{"compound": "PaTe2Br2", "space_group": "C2/m", "method": "ML-HSE", "estimated bandgap [eV]": 0.55}
{"compound": "Ni5In6 intermetallic", "space_group": "C2/m", "system": "(20-1) slab", "method": "ML-r²SCAN", "work function φ [eV]": 4.24}